Compound, Symmetry, Theory, Site magnetic moment (max.) [μ_B]
Ni6Mo2Sb2O17, No. 155, ML-r²SCANh, 1.66